A fitted model's guesses for materials that may not exist

compound	space group	case	theory	remark	result
HfC	#225	-	ML-r²SCAN	-	ρ(300 K) 13.9 μΩ-cm
a-(Li2O)0.516(TiO2)0.361(Y2O3)0.123	-	-	ML-r²SCAN with HSE06's shift	a learned potential made the glass; this method failed a lab check	predicted Tauc-plot optical bandgap 4.63 eV
junction between Ga0.5In0.5As and AlSb0.8125As0.1875 on a (110) AlP substrate	-	-	ML-HSE06 + SOC	this method failed a lab check	ΔEv (In0.5Ga0.5As relative to AlAs0.1875Sb0.8125) -0.35 eV
Sb2Te3	#166	carriers: holes	ML-HSE06 with spin-orbit coupling where it matters, averaged at 300 K, over all directions	-	direction-averaged hole mass from HSE06 0.120 m0
TiSe/β-Ga2O3(100) Schottky contact	-	-	ML-r²SCAN	-	interfacial energy -2.46 J/m²
germanium in tungsten at 700 K	-	-	ML-r²SCAN	-	segregation free energy at grain boundaries (ΔF_seg) -1.50 eV
AgYGe2S6	#15	F dopant on a Ge site, at the defect's most favorable μ limit	ML-r²SCAN+rVV10 with HSE06 band edges	further charges may be stable	ΔHf (EF = E_VBM + Eg/2) 1.83 eV
InP	F-43m	Ga on In's site	ML-r²SCAN	further charges may be stable	(+1/0) donor level above the valence band 0.01 eV